(201) Mn₂MgS₄ surface in P2/m by ML-r²SCAN → ionization potential 5.57 eV